InGaSb (In content 25%)/In0.4375Al0.5625As0.6875Sb0.3125 heterostructure, strained to In0.125Al0.875Sb (001) by ML-HSE06 + spin-orbit coupling (remark: this method failed a lab check) -> VBO (In0.25Ga0.75Sb − In0.4375Al0.5625As0.6875Sb0.3125) 0.44 eV
B2Pd4Pt [C2/m, no. 12] by ML-r2SCAN -> plasma frequency 4.80 eV
cubic Mo2HfO8 [P213, no. 198], Mo/Hf site exchange, charge: 0 by ML-r2SCAN -> antisite pair formation energy (nearby sites) 3.11 eV
Al3Pd2Ba [Cmcm, no. 63] by ML-r2SCAN -> predicted bandgap 0.00 eV
Mg2CGa3 [Pmm2, no. 25], (111)-oriented surface by ML-r2SCAN -> surface energy σ 0.81 J m-2
Zr [P63/mmc, no. 194], isolated Zn impurity by ML-r2SCAN -> solution energy relative to the elemental solute -0.14 eV
GaAsSb (Sb content 12.5%)/InGaAs (In content 31.25%) heterostructure, strained to GaAs (001) by ML-HSE06 + spin-orbit coupling (remark: this method failed a lab check) -> VBO (GaAs0.875Sb0.125 − In0.3125Ga0.6875As) 0.08 eV
Pa4LuGd3O16 [P-4m2, no. 115] by ML-r2SCANh -> low-frequency dielectric constant 24.3
MgPS3F [R-3] by ML-r2SCAN+rVV10 -> predicted bandgap 2.88 eV
Co2Si-type Ni2Ge (001)/sodalite-type Ca4Al6O13 (100) Schottky contact by ML-r2SCAN+rVV10 with HSE06 band edges (remark: this method failed a lab check) -> electron barrier height 1.97 eV
amorphous Hf62As19Zr19 oxide by ML-r2SCAN with HSE06's shift (remark: a learned potential made the glass; this method failed a lab check) -> predicted Eg (Tauc) 5.03 eV
NaSbS2 [R-3m, no. 166], neutral S monovacancy, S-rich limit by ML-r2SCAN -> E_f 2.01 eV